{"formula": "Th4Os3", "sg": "I-43d", "xc": "ML-r2SCAN", "modulus of elasticity in shear [GPa]": 24}
{"formula": "Cs2RhNa2In4", "sg": "I4/mmm", "xc": "ML-PBEsol", "modulus of elasticity in shear [GPa]": 8}
{"formula": "AgMn2InTe4", "sg": "I-42m", "xc": "ML-r2SCAN+rVV10", "modulus of elasticity in shear [GPa]": 12}
{"formula": "Sc2Au3Sn5", "sg": "Cmc21", "xc": "ML-r2SCAN", "modulus of elasticity in shear [GPa]": 22}
{"formula": "KCoTaS3", "sg": "P21/m", "xc": "ML-r2SCAN", "modulus of elasticity in shear [GPa]": 25}
{"formula": "Bi2Re2O9", "sg": "Pbcn", "xc": "ML-r2SCAN", "modulus of elasticity in shear [GPa]": 52}
{"formula": "Ga4Hg2Au2Se9", "sg": "I-42m", "xc": "ML-r2SCAN+rVV10", "modulus of elasticity in shear [GPa]": 18}
{"formula": "Hf8GeSi7", "sg": "R-3", "xc": "ML-r2SCAN", "modulus of elasticity in shear [GPa]": 89}